| Compound | Symmetry | Functional | Zero-point energy correction [meV per atom] |
|---|---|---|---|
| CaLaAlO4 | Cmcm | ML-DFT (r2SCAN) | 65.0 |
| Ag10Ge3Hf3S14Te2 | Pc | ML-DFT (r2SCAN) | 30.6 |
| La2Cr2O7 | I41/a | ML-r²SCAN+U | 61.4 |
| Ag2In4SSe3Te3 | C2 | ML-r²SCAN+rVV10 | 23.0 |